Estimated by a model fitted to DFT

orthorhombic MgB7(010)/cubic CdS(110) by surrogate r2SCAN+rVV10 => interface separation energy 2.39 J/m^2
cubic ErMg(110)/cubic Th3Sb4(110) by surrogate r2SCAN+rVV10 (remark: this method failed a lab check: work of separation) => interface separation energy 1.74 J/m^2
cubic Cu(111)/rhombohedral Ti2O3(11-20) by surrogate r2SCAN+rVV10 => interface separation energy 1.48 J/m^2
hexagonal Sc5Ge3(10-10)/cubic ZnAl2O4(110) by surrogate r2SCAN+rVV10 (remark: this method failed a lab check: work of separation) => interface separation energy 2.46 J/m^2